Surrogate-model predictions

bcc Li(110) on rhombohedral B13C2(0001)
functional: ML-r2SCAN+rVV10
work of separation: 3.1 J/m²

fcc Ni(111) on orthorhombic Ca3AsN(110)
functional: ML-r2SCAN+rVV10
remark: this method failed a lab check: work of separation
work of separation: 1.5 J/m²

hexagonal NbB2(10-11) on rhombohedral Bi4Te3(10-14)
functional: ML-r2SCAN+rVV10
remark: this method failed a lab check: work of separation
work of separation: 1.2 J/m²

Fm-3m LaTe(100) on P63/mmc La(0001)
functional: ML-r2SCAN+rVV10
work of separation: 1.2 J/m²

monoclinic Co2Al9(001) on CsCl-type LiTl(110)
functional: ML-r2SCAN+rVV10
work of separation: 1.7 J/m²

Pbcn Mo2C(010) on I4/mmm Ca4As2O(101)
functional: ML-r2SCAN+rVV10
remark: this method failed a lab check: work of separation
work of separation: 1.9 J/m²

oP10-CrB4(101) on hexagonal BaAgP(10-10)
functional: ML-r2SCAN+rVV10
remark: this method failed a lab check: work of separation
work of separation: 1 J/m²

Fm-3m BaS(100) on Pnma TcP3(100)
functional: ML-r2SCAN+rVV10
work of separation: 0.5 J/m²

cubic BeS(111)A on hexagonal InGaO3(0001)
functional: ML-r2SCAN+rVV10
work of separation: 2.4 J/m²

rutile RuO2(110) on hexagonal BaAgP(10-10)
functional: ML-r2SCAN+rVV10
remark: this method failed a lab check: work of separation
work of separation: 1.2 J/m²

fcc Cu(100) on orthorhombic CoGe2(111)
functional: ML-r2SCAN+rVV10
work of separation: 2.5 J/m²

tetragonal Ti5Te4(110) on orthorhombic Ba2ZnBi2(010)
functional: ML-r2SCAN+rVV10
remark: this method failed a lab check: work of separation
work of separation: 0.6 J/m²

Pm-3m TmAu(111) on Pnnm CaCl2(110)
functional: ML-r2SCAN+rVV10
remark: this method failed a lab check: work of separation
work of separation: 0.7 J/m²

P4/nmm CuMnAs(001) on R-3m RbSmSe2(10-14)
functional: ML-r2SCAN+rVV10
remark: this method failed a lab check: work of separation
work of separation: 1 J/m²

antifluorite K2Te(110) on tetragonal AlInP2(100) [zincblende (110)]
functional: ML-r2SCAN+rVV10
work of separation: 0.6 J/m²

monoclinic Pd7Se2(10-1) on tetragonal Sr2TiO4(001)
functional: ML-r2SCAN+rVV10
remark: this method failed a lab check: work of separation
work of separation: 1.1 J/m²

Sn(100)–Y-terminated aluminium diboride-type YB2(11−21) interface
functional: ML-r2SCAN+rVV10
remark: this method has passed no lab check, and failed one on pairs that react
work of separation: 1.9 J/m²

hcp Os(0001) on δ-Ni2Si(001)
functional: ML-r2SCAN+rVV10
work of separation: 4.9 J/m²

fcc Au(100) on tetragonal ZrO2(100)
functional: ML-r2SCAN+rVV10
remark: this method failed a lab check: work of separation
work of separation: 1 J/m²

cubic RbBr(100) on tetragonal LuVO4(110)
functional: ML-r2SCAN+rVV10
work of separation: 0.2 J/m²

A15 Nb3Te(111) on cubic GaP(111)A
functional: ML-r2SCAN+rVV10
remark: this method failed a lab check: work of separation
work of separation: 3.1 J/m²

La(001)–SiO2(0001) (quartz type) interface
functional: ML-r2SCAN+rVV10
remark: this method failed a lab check: a work of adhesion's change between two substrates
work of separation: 0.3 J/m²

cubic Na2Se(111) on cubic CdSe(110)
functional: ML-r2SCAN+rVV10
work of separation: 0.4 J/m²

cubic Ca3BiN(110) on cubic BAs(110)
functional: ML-r2SCAN+rVV10
work of separation: 1 J/m²

hexagonal Dy(0001) on trigonal Tm2O2S(01-11)
functional: ML-r2SCAN+rVV10
remark: this method failed a lab check: work of separation
work of separation: 2.1 J/m²

trigonal IrGe4(0001) on orthorhombic Nb2B3(010)
functional: ML-r2SCAN+rVV10
work of separation: 3.5 J/m²

P63/mmc Tm(0001) on P63/mmc NiSb(10-10)
functional: ML-r2SCAN+rVV10
work of separation: 2.9 J/m²

I41/amd Mo2N(001) on R32 Ni3Se2(10-11)
functional: ML-r2SCAN+rVV10
work of separation: 2.4 J/m²

fcc Rh(111) on cubic PdCu3(111)
functional: ML-r2SCAN+rVV10
work of separation: 4.3 J/m²

orthorhombic ScGe2(010) on orthorhombic BaCO3(001)
functional: ML-r2SCAN+rVV10
remark: this method failed a lab check: work of separation
work of separation: 0.7 J/m²

bcc W(100) on rock-salt TbAs(100)
functional: ML-r2SCAN+rVV10
work of separation: 2.8 J/m²

CsCl-type NdCd(100) on rutile RuO2(110)
functional: ML-r2SCAN+rVV10
work of separation: 5.1 J/m²